| Compound | Theory | Remark | Result |
|---|---|---|---|
| Te$_{0.75}$Si$_{0.14}$Ge$_{0.11}$ glass | ML-r2SCAN+D3 | a learned potential made the glass | estimated E$_{g}$ (without band tails) 1.05 eV |
| Y$_{0.56}$Si$_{0.44}$O$_{1.72}$ glass | ML-r2SCAN | a learned potential made the glass | estimated electronic band gap taking tail states into account 4.58 eV |
| Sb$_{0.29}$Se$_{0.29}$As$_{0.26}$Si$_{0.16}$ glass | ML-HSE06 | a learned potential made the glass | estimated E$_{g}$ (without band tails) 1.65 eV |
| silicon yttrium tantalum oxynitride glass (Si$_{0.5}$Y$_{0.41}$Ta$_{0.09}$O$_{1.12}$N$_{0.48}$) | ML-r2SCAN | a learned potential made the glass | estimated electronic band gap taking tail states into account 3.21 eV |
| S$_{0.51}$Se$_{0.21}$Ge$_{0.15}$Ga$_{0.13}$ glass | ML-r2SCAN+D3 | a learned potential made the glass | estimated E$_{g}$ (without band tails) 1.89 eV |
| As$_{0.74}$S$_{0.26}$ glass | ML-HSE06 | a learned potential made the glass | estimated E$_{g}$ (without band tails) 1.97 eV |
| amorphous Si62Sc38 oxynitride with 18% N | ML-r2SCAN | a learned potential made the glass | estimated electronic band gap taking tail states into account 3.41 eV |
| Te$_{0.59}$Ge$_{0.19}$Se$_{0.13}$Ga$_{0.09}$ glass | ML-r2SCAN+D3 | a learned potential made the glass | estimated E$_{g}$ (without band tails) 1.01 eV |
| silicon lanthanum scandium oxynitride glass (Si$_{0.55}$La$_{0.31}$Sc$_{0.14}$O$_{1.226}$N$_{0.366}$) | ML-HSE06 | a learned potential made the glass | estimated electronic band gap taking tail states into account 4.46 eV |
| silicon scandium yttrium titanium oxynitride glass (Si$_{0.5}$Sc$_{0.42}$Y$_{0.05}$Ti$_{0.03}$O$_{1.115}$N$_{0.434}$) | ML-r2SCAN | a learned potential made the glass | estimated electronic band gap taking tail states into account 2.91 eV |
| Y$_{0.43}$Sc$_{0.2}$Si$_{0.2}$Al$_{0.17}$O$_{1.6}$ glass | ML-r2SCAN | a learned potential made the glass | estimated electronic band gap taking tail states into account 4.38 eV |
| amorphous Si91La9 oxide | ML-r2SCAN | a learned potential made the glass | estimated electronic band gap taking tail states into account 4.76 eV |
| silicon strontium oxynitride glass (Si$_{0.84}$Sr$_{0.16}$O$_{1.338}$N$_{0.335}$) | ML-r2SCAN | a learned potential made the glass | estimated electronic band gap taking tail states into account 3.59 eV |
| amorphous Al36Sr35Si29 oxide | ML-HSE06 | a learned potential made the glass | estimated electronic band gap taking tail states into account 5.20 eV |
| Te$_{0.87}$Sb$_{0.13}$ glass | ML-r2SCAN+D3 | a learned potential made the glass | estimated E$_{g}$ (without band tails) 0.85 eV |
| silicon yttrium oxynitride glass (Si$_{0.59}$Y$_{0.41}$O$_{1.052}$N$_{0.495}$) | ML-HSE06 | a learned potential made the glass | estimated electronic band gap taking tail states into account 4.48 eV |
| amorphous As oxynitride with 40% N | ML-HSE06 | a learned potential made the glass | estimated electronic band gap taking tail states into account 3.12 eV |
| Te$_{0.66}$Se$_{0.18}$As$_{0.16}$ glass | ML-r2SCAN+D3 | a learned potential made the glass | estimated E$_{g}$ (without band tails) 0.98 eV |
| Si$_{0.91}$Mg$_{0.09}$O$_{1.91}$ glass | ML-HSE06 | a learned potential made the glass | estimated electronic band gap taking tail states into account 5.93 eV |
| silicon magnesium oxynitride glass (Si$_{0.77}$Mg$_{0.23}$O$_{1.354}$N$_{0.277}$) | ML-HSE06 | a learned potential made the glass | estimated electronic band gap taking tail states into account 4.71 eV |
| amorphous Si53Al32La15 oxide | ML-HSE06 | a learned potential made the glass | estimated electronic band gap taking tail states into account 5.64 eV |
| Si$_{0.51}$Te$_{0.33}$Ga$_{0.08}$Se$_{0.08}$ glass | ML-HSE06 | a learned potential made the glass | estimated E$_{g}$ (without band tails) 1.78 eV |
| Mg$_{0.59}$Si$_{0.31}$Sc$_{0.1}$O$_{1.36}$ glass | ML-HSE06 | a learned potential made the glass | estimated electronic band gap taking tail states into account 5.26 eV |
| Ge$_{0.72}$Se$_{0.2}$Si$_{0.08}$ glass | ML-HSE06 | a learned potential made the glass | estimated E$_{g}$ (without band tails) 1.57 eV |
| Ge$_{0.36}$Te$_{0.34}$As$_{0.23}$Se$_{0.07}$ glass | ML-r2SCAN+D3 | a learned potential made the glass | estimated E$_{g}$ (without band tails) 1.06 eV |
| Mg$_{0.65}$Al$_{0.18}$Si$_{0.17}$O$_{1.26}$ glass | ML-r2SCAN | a learned potential made the glass | estimated electronic band gap taking tail states into account 3.80 eV |
| yttrium silicon oxynitride glass (Y$_{0.58}$Si$_{0.42}$O$_{1.489}$N$_{0.147}$) | ML-HSE06 | a learned potential made the glass | estimated electronic band gap taking tail states into account 4.87 eV |
| Se$_{0.9}$As$_{0.07}$Si$_{0.03}$ glass | ML-HSE06 | a learned potential made the glass | estimated E$_{g}$ (without band tails) 2.24 eV |
| amorphous As13Si3Se84 | ML-r2SCAN+D3 | a learned potential made the glass | estimated E$_{g}$ (without band tails) 1.65 eV |
| amorphous Mg51Ge45V4 oxynitride with 23% N | ML-HSE06 | a learned potential made the glass | estimated electronic band gap taking tail states into account 3.66 eV |
| amorphous Ge17Sb9Te54Se20 | ML-HSE06 | a learned potential made the glass | estimated E$_{g}$ (without band tails) 1.44 eV |
| tantalum germanium yttrium oxynitride glass (Ta$_{0.7}$Ge$_{0.27}$Y$_{0.03}$O$_{2.131}$N$_{0.136}$) | ML-r2SCAN | a learned potential made the glass | estimated electronic band gap taking tail states into account 3.32 eV |